Estimates for ideal, clean interfaces

* P-421c Pd4S(100) on Im-3m W(110): surrogate r²SCAN+rVV10 work of interfacial separation 4.99 J/m^2
* Pm-3m YZn(111) on P-3m1 PtSe2(0001): surrogate r²SCAN+rVV10 work of interfacial separation 2.41 J/m^2
* P4/mmm FePt(001) on Pca21 ZrO2(100): surrogate r²SCAN+rVV10 (remark: this method failed a lab check: work of separation) work of interfacial separation 2.09 J/m^2
* Co2FeAl (100) (Fm-3m)/SnO (001) (P4/nmm) interface: surrogate r²SCAN+rVV10 (remark: this method failed a lab check: work of separation) work of interfacial separation 1.97 J/m^2
* LaMg3 (100) (Fm-3m)/Cs2O (10-14) (R-3m) interface: surrogate r²SCAN+rVV10 (remark: this method failed a lab check: work of separation) work of interfacial separation 0.94 J/m^2
* Li (110) coating on TaN (001) (rock salt structure): surrogate r²SCAN+rVV10 (remark: this method has passed no lab check, and failed one on pairs that react) work of separation (WoS) 1.73 J/m^2
* Pm-3m SrMg(110) on Pm-3m YPd3(111): surrogate r²SCAN+rVV10 work of interfacial separation 2.19 J/m^2
* PdCoO2 (01-15) (R-3m)/AgYTe2 (001) (P-421m) interface: surrogate r²SCAN+rVV10 (remark: this method failed a lab check: work of separation) work of interfacial separation 1.87 J/m^2
* Pd3S (110) (Cmcm)/NdCd (110) (Pm-3m) interface: surrogate r²SCAN+rVV10 work of interfacial separation 3.38 J/m^2
* In2Si2O7 (010) (C2/m)/PbTe (110) (Fm-3m) interface: surrogate r²SCAN+rVV10 work of interfacial separation 1.14 J/m^2
* HfTe2 (0001) (P-3m1)/Ac (111) (Fm-3m) interface: surrogate r²SCAN+rVV10 work of interfacial separation 1.63 J/m^2
* Ba3SnO (100) (Pm-3m)/Ge (100) (Fd-3m) interface: surrogate r²SCAN+rVV10 (remark: this method failed a lab check: work of separation) work of interfacial separation 1.66 J/m^2
* Pt (001) coating on ThO2 (111) (fluorite type): surrogate r²SCAN+rVV10 (remark: this method failed a lab check: a work of adhesion's change between two substrates) work of separation (WoS) 1.49 J/m^2
* NiAl (110) coating on BN (0001) (layered boron nitride structure): surrogate r²SCAN+rVV10 (remark: this method failed its lab check) work of separation (WoS) 0.32 J/m^2
* Pm-3m Pd3Sn(100) on Fd-3m ScNi2(111): surrogate r²SCAN+rVV10 work of interfacial separation 3.98 J/m^2
* VIr3 (111) (Pm-3m)/ZnPtF6 (01-12) (R-3) interface: surrogate r²SCAN+rVV10 (remark: this method failed a lab check: work of separation) work of interfacial separation 1.28 J/m^2
* Nb3S4 (10-10) (P63/m)/MnTe (10-10) (P63/mmc) interface: surrogate r²SCAN+rVV10 (remark: this method failed a lab check: work of separation) work of interfacial separation 0.85 J/m^2
* PtGe2 (110) (Pnnm)/LaGa2 (10-12) (P6/mmm) interface: surrogate r²SCAN+rVV10 work of interfacial separation 2.35 J/m^2
* TiRu (111) (Pm-3m)/Rh (111) (Fm-3m) interface: surrogate r²SCAN+rVV10 work of interfacial separation 4.72 J/m^2
* KLuS2 (10-14) (R-3m)/BaHfN2 (001) (P4/nmm) interface: surrogate r²SCAN+rVV10 work of interfacial separation 1.04 J/m^2
* Sn (100) (I41/amd)/CdS (110) (F-43m) interface: surrogate r²SCAN+rVV10 (remark: this method failed a lab check: work of separation) work of interfacial separation 0.6 J/m^2
* Fm-3m Mg2Sn(110) on Fm-3m Li2S(110): surrogate r²SCAN+rVV10 work of interfacial separation 0.47 J/m^2
* P63/mcm Y5Si3(0001) on F-43m ZnTe(111)B: surrogate r²SCAN+rVV10 (remark: this method failed a lab check: work of separation) work of interfacial separation 1.67 J/m^2
* P42/mnm RuO2(101) on P63/mmc CaIn2P2(0001): surrogate r²SCAN+rVV10 (remark: this method failed a lab check: work of separation) work of interfacial separation 1.8 J/m^2
* CuPd (110) coating on ZnF2 (110) (rutile type): surrogate r²SCAN+rVV10 (remark: this method failed a lab check: a work of adhesion's change between two substrates) work of separation (WoS) 0.75 J/m^2
* CoPt (001) (P4/mmm)/MgSiAs2 (101) (I-42d) interface: surrogate r²SCAN+rVV10 (remark: this method failed a lab check: work of separation) work of interfacial separation 3.13 J/m^2
* Pm-3m TbZn(110) on I41md NbAs(103): surrogate r²SCAN+rVV10 work of interfacial separation 2.52 J/m^2
* GeSe (001) (Pnma)/KF (100) (Fm-3m) interface: surrogate r²SCAN+rVV10 work of interfacial separation 0.21 J/m^2
* Pd (111) coating on Mo-ended Mo3Si (110) (A15 type): surrogate r²SCAN+rVV10 (remark: this method has passed no lab check, and failed one on pairs that react) work of separation (WoS) 4.61 J/m^2
* LaCd (100) (Pm-3m)/CaGeN2 (001) (I-42d) interface: surrogate r²SCAN+rVV10 (remark: this method failed a lab check: work of separation) work of interfacial separation 3.06 J/m^2
* TlBr (110) (Pm-3m)/AlN (0001)B (P63mc) interface: surrogate r²SCAN+rVV10 work of interfacial separation 1.19 J/m^2
* SnTe (110) (Fm-3m)/FeGa3 (001) (P42/mnm) interface: surrogate r²SCAN+rVV10 work of interfacial separation 1.19 J/m^2